Compound; Space group; System; Functional; Remark; Result
Zr5Ir4Rh; P4/mmm; -; ML-r²SCAN; -; enthalpy of formation -0.89 eV/atom
Sr2AuP; P2_1/m; barium substitutional on gold (BaAu); an ML model of the study of a defect (r2SCAN+rVV10, against HSE06's band edges); further charges may be stable; E_f(defect) at E_F = (E_V + E_C)/2 for the most favorable chemical potentials 2.54 eV
W3ScB3; Cmcm; neutral vacant scandium site (VSc), Sc-rich regime; ML-r²SCAN; -; defect formation energy 3.51 eV
In2Pa2O7; Fd-3m; -; ML-HSE06; -; predicted band-gap energy 0.06 eV